Output of a DFT surrogate for known or invented materials.

With ML-r²SCAN and r²SCAN+rVV10, we obtain for Cs2SrCdI6 [P21/c] a static relative permittivity of 8.0.
Calculations on amorphous Ga51Hf25In17Sb7 oxide with ML-r2SCAN (remark: a learned potential made the glass) yield a zero-frequency dielectric constant of 14.2.
Calculations on Dy4AgTe3 [Cmmm, #65] with ML-r2SCAN yield a K0 of 63 GPa.
With ML-r2SCAN, we obtain for MgGa2O4 [P21/c, #14] a K0 of 99 GPa.
Calculations on Pmmn Ag3Sn(001) on P-3m1 La2O2S(0001) with ML-r²SCAN+rVV10 with HSE06 band edges (remark: this method failed a lab check) yield an Ec − EF at the interface of 1.76 eV.
With ML-r2SCAN, we obtain for a (100)-oriented ZnLu2O4 surface [Fd-3m, #227] (from the bulk band edges) a VBM depth below vacuum of 5.45 eV.
Calculations on ScFeO3 [Cmme, #67] with ML-r²SCAN+U and HSE06 yield an optical permittivity ε_opt of 4.79.
With ML-r2SCAN, we obtain for the β-Ga2O3 (010)/Cr interface a specific interfacial energy of 1.85 J m-2.
Calculations on a half-Heusler YNiSb (110)/tetragonal CuInSe2 (101) stack with ML-r²SCAN+rVV10 with HSE06 band edges yield a valence band offset ΔEv (positive if lower in CuInSe2) of 0.59 eV.
With ML-r²SCAN+rVV10, we obtain for the (001) surface of Y3Rh4Al7 [C2/m] a work function Φ of 4.07 eV.
Calculations on Y3Ag3Mn8 [Immm, #71] with ML-r2SCAN yield a formation energy from the elements of -0.08 eV/atom.
With ML-r²SCAN+U, we obtain for Na2NiO3 [C2/m] (remark: without LO-TO splitting) a highest optical phonon frequency at Γ of 601 cm^-1.
With ML-r²SCAN+rVV10, we obtain for amorphous Si0.62Al0.25Ti0.13O1.88 (remark: a learned potential made the glass) an elastic modulus (E) of 75 GPa.
With an ML model of a dielectric-dependent hybrid+SOC, we obtain for the junction between β-Al0.75In0.25GaO3 and β-Al0.5In0.25Ga1.25O3, coherently strained to (001)-oriented β-Al0.5Ga1.5O3 (remark: this method failed a lab check) a conduction band offset ΔEc (positive if lower in β-Al0.75In0.25GaO3) of -0.25 eV.
With ML-r²SCAN+rVV10, we obtain for monolayer InSe on Ti(0001) a work per unit area to rigidly separate the interface of 5.13 J m-2.
With ML-PBEsol, we obtain for the (0001) surface of Ta6Pb3C4 [P63/mmc] a surface energy of 0.15 J m-2.